Approximate values from a learned model for known or invented materials (not calculations).

BaH4C4N (space group P-1, triclinic), N vacancy defect by ML-DD-RSH-CAM (remark: further charges may be stable) -> transition level above valence band (+1/0) 2.59 eV
Gd2 O6 W1 (space group P2/c, monoclinic), O vacancy defect by ML-DD-RSH-CAM (remark: further charges may be stable) -> transition level above valence band (+1/0) 4.67 eV
Mg2TiO4 (space group P4122), Cd on Mg's site by ML-r²SCAN with HSE06 band edges (remark: further charges may be stable) -> transition level above valence band (+1/0) 1.14 eV
O3 Sn1 Sr1 (space group Pnma, orthorhombic), O vacancy defect by ML-DD-RSH-CAM (remark: further charges may be stable) -> transition level above valence band (+1/0) 3.79 eV
Bi1 F1 O1 (space group I-4, tetragonal), F vacancy defect by ML-hybrid DFT (HSE06) (remark: further charges may be stable) -> transition level above valence band (+1/0) 3.51 eV
Ir1 P1 Se1 (space group P213, cubic), Br substituting for Se by ML-r²SCAN with HSE06 band edges (remark: further charges may be stable) -> transition level above valence band (+1/0) 2.10 eV
Pd2HfO6 (space group Pnnm), Hf vacancy by ML-r²SCAN with HSE06 band edges (remark: further charges may be stable) -> transition level above valence band (+1/0) 0.82 eV
O5 V2 (space group Pmmn, orthorhombic), H interstitial by ML-r²SCAN+rVV10 with HSE06 band edges (remark: further charges may be stable) -> transition level above valence band (+1/0) 2.65 eV
O3 Y2 (space group C2/m, monoclinic), F substituting for O by ML-r²SCAN with HSE06 band edges (remark: further charges may be stable) -> transition level above valence band (+1/0) 5.26 eV
Ba1 F6 Ge1 (space group R-3m, rhombohedral), Te substituting for Ge by ML-hybrid DFT (HSE06) (remark: further charges may be stable) -> transition level above valence band (+1/0) 3.71 eV
Zn2VN3 (space group Cmc21), Ca on Zn's site by ML-r²SCAN with HSE06 band edges (remark: further charges may be stable) -> transition level above valence band (+1/0) 0.05 eV
Ga1 Mg2 N3 (space group Cmc21, orthorhombic), Ga on the N site by ML-hybrid DFT (HSE06) (remark: further charges may be stable) -> transition level above valence band (+1/0) 1.90 eV
La7Nb3W4O30 (space group P-1), interstitial La by ML-r²SCAN with HSE06 band edges (remark: further charges may be stable) -> transition level above valence band (+1/0) 3.93 eV
Ca3BeHg12Se12S4 (space group P-43m), S on Hg's site by ML-r²SCAN+rVV10 with HSE06 band edges (remark: further charges may be stable) -> transition level above valence band (+1/0) 0.39 eV
Ba1 Mn1 S3 (space group Pnma, orthorhombic), S on the Ba site by ML-hybrid DFT (HSE06) (remark: further charges may be stable) -> transition level above valence band (+1/0) 0.38 eV
Bi1 In1 Te3 (space group Pnma, orthorhombic), Bi on the In site by ML-hybrid DFT (HSE06) (remark: further charges may be stable) -> transition level above valence band (+1/0) 0.12 eV
La2 O6 Pt1 Zn1 (space group P21/c, monoclinic), Zr substituting for La by ML-r²SCAN with HSE06 band edges (remark: further charges may be stable) -> transition level above valence band (+1/0) 2.44 eV
K3 Sb1 (space group Fm-3m, cubic), Ba substituting for K by ML-r²SCAN+rVV10 with HSE06 band edges (remark: further charges may be stable) -> transition level above valence band (+1/0) 1.47 eV
O4 Sn1 Zn2 (space group Imma, orthorhombic), Tm substituting for Zn by ML-r²SCAN with HSE06 band edges (remark: further charges may be stable; 4f levels left out) -> transition level above valence band (+1/0) 2.77 eV
CaZrSi2O7 (space group C2), La on Ca's site by ML-r²SCAN with HSE06 band edges (remark: further charges may be stable) -> transition level above valence band (+1/0) 5.29 eV
ZnSnN2 (space group Pna21), Al on Zn's site by ML-r²SCAN with HSE06 band edges (remark: further charges may be stable) -> transition level above valence band (+1/0) 1.31 eV
Al3 O7 Ta1 (space group C2221, orthorhombic), Fe substituting for Ta by ML-r²SCAN with HSE06 band edges (remark: further charges may be stable) -> transition level above valence band (+1/0) 0.68 eV
Ba2 Se5 Zn3 (space group Pca21, orthorhombic), native Se interstitial by ML-DD-RSH-CAM (remark: further charges may be stable) -> transition level above valence band (+1/0) 0.58 eV
CdInAsS (space group R3m), Pd on S's site by ML-hybrid DFT (HSE06) (remark: further charges may be stable) -> transition level above valence band (+1/0) 0.14 eV